Neural-network predictions for known or invented materials:

CoMnWO₆ (P3̄1c, #163), at 300 kelvin | ML-r2SCAN+U | heat capacity weighted anharmonic linewidth percent of frequency: 1.65
Sc4Ga2O9 (P-4), at 300 K | ML-r²SCAN | heat capacity weighted anharmonic linewidth percent of frequency: 2.31
Li₆Y₂Ni₂C₃O₁₄ (P1̄, #2), at 300 kelvin | ML-r²SCAN | heat capacity weighted anharmonic linewidth percent of frequency: 3.97
Mg₂Mn₅CrO₁₂ (C2, #5), at 300 kelvin | ML-r²SCAN | heat capacity weighted anharmonic linewidth percent of frequency: 1.04
SrCe2O4 (Pnma), at 300 K | ML-r2SCAN+U | heat capacity weighted anharmonic linewidth percent of frequency: 4.60
Ca₃SeTe₂ (P3̄m1, #164), at 300 kelvin | ML-r²SCAN | heat capacity weighted anharmonic linewidth percent of frequency: 1.16
HgBeTe2 (P3m1), at 300 K | ML-r2SCAN+rVV10 | heat capacity weighted anharmonic linewidth percent of frequency: 3.21
Cs₂ZnGeTe₃S (P1, #1), at 300 kelvin | ML-r²SCAN | heat capacity weighted anharmonic linewidth percent of frequency: 4.14